Machine-learning estimates for possibly hypothetical materials:

We ran ML-r²SCAN on Cr₃CoNi₁₄Pt₃ (space group No. 150) and found that its average interband contribution to Im(ε) in the 800–2500 nm range is 62.7. We ran ML-r²SCAN on Cd₂ZnMoO₆ (space group No. 146) and found that its average volume per atom is 12.0 Å³ per atom. We ran ML-r2SCAN+rVV10 on Y₃Ge₂TeRuS₂ (space group No. 156) and found that its volume scaling exponent of the magnetic moment is 1.64. We ran ML-r2SCAN+U+rVV10 on TlFeI3 (space group Pnma) (at 300 K) and found that its Wigner coherence term as a percentage of total κL is 24.5. When AgGaGeTe₄ (space group No. 82) is calculated with ML-r2SCAN+rVV10, the cV(298 K) is 0.220 J g⁻¹ K⁻¹. We ran ML-r²SCAN on a neutral magnesium vacancy (VMg) in Mg₁₀Ti₂Pt₃O₂₀ (space group No. 204) (Mg-rich chemical potentials) and found that its change in total magnetization is 2.37 μ_B. When Mg3FeRhO6 (space group R-3c) is calculated with ML-r2SCAN+U, the transverse speed of sound is 4.01 km/s. We ran ML-r2SCAN shifted to the HSE06 gap on CuLa₅S₈ (space group No. 111) and found that its direct contribution to the absorption coefficient at 589 nm is 0.1 per μm. When La₄In₂₃Cu₁₂Pd₁₀ (space group No. 14) is calculated with ML-r²SCAN, the imaginary part of the dielectric constant due to interband transitions at 0.5 eV is 97. We ran ML-r2SCAN+rVV10 shifted to the HSE06 gap on Sr₂OS (space group No. 166) and found that its refractive index for 589 nm light polarised parallel to the c-axis is 2.05. We ran ML-r2SCAN+rVV10 on C10H7Cl2FO2 (space group P-1) and found that its average volume per atom is 10.8 Å³ per atom. When LaNiPt₂ (space group No. 123) is calculated with ML-r²SCAN, the volume scaling exponent of the magnetic moment is 1.57. When Cu2OsO5 (space group C2/c) is calculated with ML-r²SCAN, the F_vib(298 K) is 35 meV per atom. We ran ML-r2SCAN+rVV10 on Ba3O2 (space group R-3m) and found that its Re(ε) at 633 nm is 1.8. When K₄LaNd₃O₁₂ (space group No. 229) is calculated with ML-r2SCAN shifted to the HSE06 gap, the direct absorption onset at α = 10 μm⁻¹ is 4.03 eV. When NbSrB₄ (space group No. 71) is calculated with ML-r²SCAN, the ρ0λ product is 15.8 ×10⁻¹⁶ Ω m².